Estimates, from a fitted model

For each compound: ML-estimated highest Raman-active frequency [cm⁻¹]; ML-estimated volume per atom [Å^3]; ML-estimated ΔH_f [eV atom⁻¹]; ML-estimated Debye temperature θ_D [K]; ML-estimated bulk modulus [GPa]
Os₆S₁₁Tl₄ = 389 19.8 -0.40 191 70
Sr2KClO6 = 925 15.0 -1.8 343 59
MoF₄ (molybdenum tetrafluoride) = 700 12.9 -2.5 315 29.3
Al0.56In0.44N = 760 12.3 -0.9 585 171
Ibam RbAuS5 = 463 26 -0.36 163 16.3
MoNa₃O₄ = 769 13.3 -2.1 392 48.3
AgFS₂ = 527 19.1 -0.57 179 25.4
EuO₅Sm₂Zn = 601 13.7 -3.3 367 132
Ba₂O₆SrW = 820 15.8 -3.0 304 112
I41/amd TmV0.85P0.15O4 = 947 12.8 -3.2 427 142
CsF₄Y = 441 18.5 -4.0 259 42.5
Pr₀.₀₆Nd₁.₉₄NiO₄.₁₅ = 684 12.9 -3.0 390 146
CaCl₂H₂O₇ = 1891 12.5 -0.8 327 30.2
MnO₃P = 1107 11.8 -2.4 469 98
Al₀.₉₉Ga₀.₀₁BO₃ = 1262 7.9 -3.1 995 210
Rb₂LiMg₀.₂Mn₀.₈S₆N₆ = 1360 21 -0.23 222 19.3
Br₅NSi₂ = 945 31 -1.0 134 9.8
P6̄c2 BaGe₃IrO₉ = 920 14.5 -1.9 357 96
As₂CuMg₂O₈ = 940 11.8 -2.0 477 79
Sr2Co3WO8 = 787 13.0 -2.2 366 109
Na₂Nd₄O₁₀Se₃Si₃ = 946 16.3 -3.0 353 77
H₄CBr₂N₂ = 3409 14.5 -0.21 184 9.9
Fm-3m Mg2H6Ni = 1781 7.6 -0.21 597 64
LiP2O5 = 1297 11.9 -2.4 436 42.5